Estimates only: a machine-learned model predicted what each named method would give, and no value below is a calculation or measurement. Some random noise has been added.

What does surrogate r2SCAN give for the segregation energy per atom (most stable interface position minus a position inside the semiconductor) of Al occupying one Ge site at the interface of ZrSi2 on Ge(001) (remark: an idealized interface)? -0.8 eV.
If you need the segregation energy (negative when the best interface site is more stable than a site inside the semiconductor) for a single Sn atom replacing Si at an interface site in the Pb (fcc)/Si(001) stack (remark: an idealized interface), surrogate r2SCAN gives -0.4 eV.
The short answer is that the surrogate r2SCAN solute segregation energy (energy with the dopant at its preferred interface site less that with it in the semiconductor) for the Cu interstitial at the boundary between Si(111) and a film of Os (hcp) (remark: an idealized interface) is about -1.2 eV.
In the case of an interstitial Li atom at the buried interface of amorphous Si0.9Ge0.1O2-covered Si(001) (remark: an idealized interface; a learned potential made the glass), the segregation energy (dopant energy at the best interface site minus that inside the semiconductor) from surrogate r2SCAN is -3.16 eV.
For the segregation energy (best interface site versus semiconductor bulk, negative values favour pile-up) for an extra C atom between lattice sites at the interface between Al and Ge(001) (remark: an idealized interface), the surrogate r2SCAN value is -3.64 eV.
System: Al at an interstitial site located at the Si(001)/HfH2 boundary (remark: an idealized interface); functional: surrogate r2SCAN; segregation energy (best interface site versus semiconductor bulk, negative values favour pile-up): -2.0 eV.
The predicted minimum segregation energy (interface minus semiconductor interior, at the most favourable site) for Cr at an interstitial site at the buried interface of Co-covered Si(001) (remark: an idealized interface), using surrogate r2SCAN, is -1.9 eV.
